Estimates from a network trained on simulations for possibly hypothetical materials:

Compound & Space group & Method & Hole effective mass along [001] [m₀] \\
\hline
triclinic LaNiAs6O10 & P1 & ML-r²SCAN & 4 \\
Ca2NI & R-3m & ML-r²SCAN & 10 \\
triclinic Ba2LaGaSe5 & P1 & ML-r2SCAN+rVV10 & 1.8 \\
orthorhombic BaVTaO6 & C222 & ML-r²SCAN & 2.6 \\
Fr5TcN4F2 & Amm2 & ML-r²SCAN & 7 \\
Li4In3RhO8 & R-3m & ML-r²SCAN & 6 \\
trigonal K6O2Se & P31m & ML-r2SCAN+rVV10 & 15 \\
orthorhombic strontium orthostannate & Imma & ML-r²SCAN & 2.8 \\